# Learned estimates of DFT results for possibly hypothetical materials (not calculations)

crystal, symmetry, case, method, result
Zr12Au4C9Pb6, C2/m, (101) surface, ML-r2SCAN, r²SCAN adsorption energy of F -2.0 eV
tetragonal Be4 Bi3 Cd1 Mn2 Sb1, "P4/nmm, tetragonal", (001) surface, ML-RPBE, RPBE-calculated hydrogen adsorption energy ΔE_H* 0.5 eV
trigonal C1 In2 N1 Ti4, "P-3m1, trigonal", (0001) surface, ML-RPBE, RPBE-calculated hydrogen adsorption energy ΔE_H* -1.3 eV
orthorhombic cobalt vanadium nitride CoVN₂, "Cmcm, orthorhombic", (221) surface, an ML model of the study of adsorption in HSE06+D4 (starting from r²SCAN's structures), HSE06+D4 adsorption energy of sulfur -1.3 eV
orthorhombic holmium iridium germanide HoIrGe, "Pnma, orthorhombic", (201) surface, ML-RPBE, RPBE-calculated hydrogen adsorption energy ΔE_H* -0.7 eV
orthorhombic barium lanthanum aluminum oxide BaLaAlO₄, "P2₁2₁2₁, orthorhombic", (011) surface, an ML model of the study of adsorption in HSE06+D4 (starting from r²SCAN's structures), HSE06+D4 adsorption energy of oxygen 1.2 eV
monoclinic nickel molybdenum oxide NiMoO₄, "P2/c, monoclinic", (010) surface, ML-r2SCAN, r²SCAN adsorption energy of H 0.0 eV
hexagonal hafnium copper indium carbide Hf₄CuInC₂, "P-6m2, hexagonal", (11-22) surface, ML-RPBE, RPBE-calculated oxygen adsorption energy ΔE_O* -2.7 eV
tetragonal intermetallic Hf₂Rh₂In, "P4/mbm, tetragonal", (110) surface, ML-RPBE, RPBE-calculated carbon adsorption energy ΔE_C* 1.9 eV
orthorhombic lithium cobalt boride LiCoB, "Fddd, orthorhombic", (111) surface, an ML model of the study of adsorption in HSE06 (starting from r²SCAN's structures), HSE06-calculated sulfur adsorption energy ΔE_S -2.7 eV
rhombohedral titanium gold oxide Ti₃Au₂O₂, "R-3m, rhombohedral", (0001) surface, ML-RPBE, RPBE-calculated hydrogen adsorption energy ΔE_H* 0.3 eV
rhombohedral strontium hafnium phosphide SrHfP₂, "R-3m, rhombohedral", (10-14) surface, an ML model of the study of adsorption in HSE06+D4 (starting from r²SCAN's structures), HSE06+D4 adsorption energy of hydrogen 0.1 eV
tetragonal Bi3 Ge2 Pd16 Te3, "I-42m, tetragonal", (001) surface, ML-RPBE, RPBE-calculated nitrogen adsorption energy ΔE_N* 1.9 eV
orthorhombic intermetallic MgPtSn₂, "Cmcm, orthorhombic", (001) surface, ML-RPBE, RPBE-calculated hydrogen adsorption energy ΔE_H* 0.1 eV
tetragonal intermetallic FeNi₄, "I4/m, tetragonal", (121) surface, ML-RPBE, RPBE-calculated hydrogen adsorption energy ΔE_H* -0.4 eV
orthorhombic holmium nickel germanide HoNiGe₂, "Cmcm, orthorhombic", (201) surface, ML-RPBE, RPBE-calculated nitrogen adsorption energy ΔE_N* 0.1 eV
orthorhombic titanium silver nitride Ti₂AgN, "Cmcm, orthorhombic", (170) surface, an ML model of the study of adsorption in HSE06+D4 (starting from r²SCAN's structures), HSE06+D4 adsorption energy of sulfur -3.2 eV
trigonal palladium titanium sulfide PdTi₃S₆, "P-31c, trigonal", (10-10) surface, an ML model of the study of adsorption in HSE06+D4 (starting from r²SCAN's structures), E_ads of OH (HSE06+D4) -0.7 eV
orthorhombic magnesium cadmium sulfide Mg₂CdS₃, "Cmc2₁, orthorhombic", (010) surface, an ML model of the study of adsorption in HSE06 (starting from r²SCAN's structures), HSE06-calculated hydrogen adsorption energy ΔE_H 1.5 eV
orthorhombic nickel germanide NiGe₄, "Pmmn, orthorhombic", (110) surface, an ML model of the study of adsorption in HSE06 (starting from r²SCAN's structures), HSE06-calculated hydrogen adsorption energy ΔE_H 0.0 eV
triclinic copper rhodium antimonide CuRh₅Sb₆, "P-1, triclinic", (001) surface, an ML model of the study of adsorption in HSE06+D4 (starting from r²SCAN's structures), HSE06+D4 adsorption energy of nitrogen 1.4 eV
Ta3Co3N, Fd-3m, (331) surface, an ML model of the study of adsorption in HSE06+D4 (starting from r²SCAN+rVV10's structures), E_ads of CO (HSE06+D4) -3.0 eV
orthorhombic nickel silver silicide Ni₅AgSi₆, "Pmmm, orthorhombic", (111) surface, ML-r2SCAN, ΔE_ads(CO) at the r²SCAN level -1.0 eV
orthorhombic lutetium indium carbide Lu₄InC₂, "Cmcm, orthorhombic", (010) surface, ML-RPBE, RPBE-calculated hydrogen adsorption energy ΔE_H* -0.9 eV
cubic vanadium iridium gallium boride VIr₂₀Ga₂B₆, "Fm-3m, cubic", (210) surface, ML-r2SCAN, ΔE_ads(OH) at the r²SCAN level -0.8 eV
orthorhombic intermetallic RhIrIn₆, "Cmmm, orthorhombic", (010) surface, ML-RPBE, CO adsorption energy (RPBE) -0.5 eV
orthorhombic ruthenium tin telluride Ru₂SnTe, "Pmn2₁, orthorhombic", (101) surface, an ML model of the study of adsorption in HSE06+D4 (starting from r²SCAN+rVV10's structures), HSE06+D4 adsorption energy of hydrogen -0.8 eV
orthorhombic intermetallic MgPd₂In₃, "Cmcm, orthorhombic", (001) surface, an ML model of the study of adsorption in HSE06 (starting from r²SCAN's structures), HSE06-calculated carbon adsorption energy ΔE_C 4.4 eV
orthorhombic intermetallic Ca₄PtSn₃, "Pmm2, orthorhombic", (001) surface, an ML model of the study of adsorption in HSE06+D4 (starting from r²SCAN's structures), E_ads of OH (HSE06+D4) -1.5 eV
tetragonal rhodium tin phosphide Rh₅SnP, "P4/mmm, tetragonal", (101) surface, ML-RPBE, RPBE-calculated oxygen adsorption energy ΔE_O* 0.6 eV
tetragonal C1 Mn4 N7 Sr4, "P-42m, tetragonal", (110) surface, an ML model of the study of adsorption in HSE06+D4 (starting from r²SCAN's structures), HSE06+D4 adsorption energy of hydrogen -1.0 eV
tetragonal intermetallic TiNb₂Ir₉, "P4/mmm, tetragonal", (114) surface, ML-RPBE, RPBE-calculated oxygen adsorption energy ΔE_O* -0.4 eV